Surrogate-model predictions

[ML-predicted HSE06] wurtzite ZnO, first-neighbour pair formed by an empty O lattice site and an extra Be atom between lattice sites: binding energy with the Fermi level at the conduction band's bottom = 0.34 eV